Output of a DFT surrogate for known or invented materials (not calculations):

ML-HSE06 hybrid DFT run on Lu3MoHO8 [P21/m] finished: ε∞ = 3.9
ML-HSE06 hybrid DFT run on SrPbAu2SeS9 [P-1] finished: ε∞ = 6.9
ML-r2SCAN meta-GGA run on trigonal NbTiBaRbO6 [P3m1, trigonal] finished: ε∞ = 5.1
ML-r2SCAN meta-GGA run on triclinic Zn4Tm2RaGe6O20 [P-1, triclinic] finished: ε∞ (r2SCAN) = 3.4